Machine-learning estimates for real and hypothetical materials.

compound	symmetry	method	resistivity at 300 K [μΩ cm]
monoclinic S₂Se₃W₄	C2/m, monoclinic	ML-r2SCAN	113
trigonal AsC₂InV₄	P3m1, trigonal	ML-r2SCAN	36.0